Estimates from a network trained on simulations for known or invented materials

Compound, Symmetry, Case, Theory, Remark, Result
Ga₁₁Al₁₁N₂O₃₀, R3̄m, Oᵢ, ML-HSE06, further charges may be stable, charge-state transition level (0/+1) referenced to the VBM 1.14 eV
"InₓAl₁₋ₓSb (x = 0.375)/InP₁₋ₓSbₓ (x = 0.125) heterojunction, (001) orientation, at the in-plane lattice constant of GaSb", -, -, ML-HSE06 + spin-orbit coupling, this method failed a lab check, ΔE_c (InP₀.₈₇₅Sb₀.₁₂₅ relative to In₀.₃₇₅Al₀.₆₂₅Sb) -1.01 eV
intermetallic SrAu, Cmcm, -, ML-r²SCAN, -, plasma energy 4.45 eV
Ni–Ta metallic glass (68 at.% Ni and 32 at.% Ta), -, -, ML-r²SCAN, a learned potential made the glass, ΔE_f -0.14 eV atom⁻¹
ZnGaBO4, R3, -, ML-r²SCAN, -, incompressibility 165 GPa
Ru(0001) on Ga2O3(010) (β-gallia structure), -, -, ML-r²SCAN+rVV10, this method failed a lab check, work of separation (WoS) 2.42 J/m2
cubic Cu₃TaS₄(110)/hexagonal Ru(101̄1), -, -, ML-r²SCAN+rVV10, this method failed a lab check, work of interfacial separation 2.37 J/m2
"a-As–Sb–S (35 at.% As, 49 at.% Sb and 16 at.% S)", -, -, ML-r²SCAN with HSE06's shift, a learned potential made the glass; this method failed a lab check, predicted E_Tauc 0.39 eV
Al0.25Ga0.75As0.5P0.5/In0.3125Al0.6875As0.6875P0.3125 on GaAs(001), -, -, ML-HSE06 + spin-orbit coupling, this method failed a lab check, ΔE_v (Al₀.₂₅Ga₀.₇₅As₀.₅P₀.₅ relative to In₀.₃₁₂₅Al₀.₆₈₇₅As₀.₆₈₇₅P₀.₃₁₂₅) 0.12 eV
Nb₁₀Y₂₄As₁₂P₃S₁₇, Pm, -, ML-r²SCAN+D4, -, G-modulus 59 GPa
"a-SiO₂/(Tb,Pa)O_x/a-HfO₂ (Tb:Pa = 50:50 in the interlayer)", -, -, ML-r²SCAN, a learned potential made the glass; this method failed a lab check; the HfO2 is largely crystalline, threshold voltage shift ΔV_th -0.197 V
CH8N3O4PS, C2/c, "(11-1) surface, from the bulk band edges", ML-r²SCAN, -, ionization potential 6.17 eV
"a-Ni–B–P (53 at.% Ni, 19 at.% B and 28 at.% P)", -, -, ML-r²SCAN, a learned potential made the glass; the modulus is about 15% above a fully relaxed glass's, elastic modulus 134 GPa
C₁₄H₂₈Br₂O₄, P1̄, -, ML-HSE06, -, predicted band gap 6.22 eV
Co(0001) on Hf-ended SrHfO3(101) (orthorhombic perovskite structure), -, -, ML-r²SCAN+rVV10 with HSE06 band edges, -, electron Schottky barrier 2.73 eV
Hf₆AsN₂O₃, C2/m, -, ML-r²SCAN, -, predicted band gap 0.00 eV
intermetallic Al₂Co₃Ga₄, P1, -, ML-r²SCAN, -, plasma energy 2.22 eV
"InₓAl₁₋ₓP (x = 0.8125)/AlₓGa₁₋ₓAs (x = 0.5625) heterojunction, (110) orientation, at the in-plane lattice constant of Al₀.₅Ga₀.₅P", -, -, ML-HSE06 + spin-orbit coupling, this method failed a lab check, ΔE_c (Al₀.₅₆₂₅Ga₀.₄₃₇₅As relative to In₀.₈₁₂₅Al₀.₁₈₇₅P) 0.18 eV
gadolinium titanium tantalate, Pna2₁, -, ML-r²SCAN, -, G-modulus 94 GPa
intermetallic TaNiPd₂, Amm2, -, ML-r²SCAN, -, E_f -0.37 eV atom⁻¹
"In₀.₂₅Al₀.₁₈₇₅Ga₀.₅₆₂₅As/InₓGa₁₋ₓP (x = 0.125) heterojunction, (001) orientation, at the in-plane lattice constant of AlAs₀.₇₅Sb₀.₂₅", -, -, ML-HSE06 + spin-orbit coupling, this method failed a lab check, ΔE_v (In₀.₂₅Al₀.₁₈₇₅Ga₀.₅₆₂₅As relative to In₀.₁₂₅Ga₀.₈₇₅P) 0.09 eV
yttrium molybdate, C2/c, -, ML-HSE06, -, ε_inf 3.81
intermetallic PtCu₆Zn, P4/mmm, -, ML-r²SCAN, -, E_f -0.13 eV atom⁻¹
TiAl(101)–SiO₂(101) (α-cristobalite structure) interface, -, -, ML-r²SCAN+rVV10 with HSE06 band edges, -, electron Schottky barrier 3.28 eV
amorphous silicon aluminum oxynitride (Si₀.₅₉Al₀.₄₁O₁.₅₆₃N₀.₁₅₅), -, -, ML-r²SCAN+rVV10, a learned potential made the glass, ΔE_f -2.83 eV atom⁻¹
zinc tin antimonide, R3, "pair of Sn_Zn and Zn_Sn antisite defects, charge: 0", ML-r²SCAN+rVV10, -, formation energy of a close antisite pair 0.37 eV
CrAg₃O₄F, P4/nmm, -, ML-r²SCAN, -, E_f -1.16 eV atom⁻¹
ZnCdGe₂As₂P₂, C2, Pt_As, ML-DD-RSH-CAM, further charges may be stable, charge-state transition level (-1/0) referenced to the VBM 0.57 eV
Bi(0001)–Na₂O(111) (antifluorite type) interface, -, -, ML-r²SCAN+rVV10 with HSE06 band edges, -, electron Schottky barrier 2.54 eV
calcium thorium oxide CaThO₃, R3̄, (0001)-oriented surface, ML-r²SCAN, -, r²SCAN ΔE_ads(S) 0.46 eV
GaGd₂Li₆Na₃I₁₈, P4mm, -, ML-HSE06+D3, -, predicted band gap 2.61 eV
PtSn₄Ni₄Al₁₈Na₂, Cmmm, -, ML-r²SCAN, -, predicted band gap 0.00 eV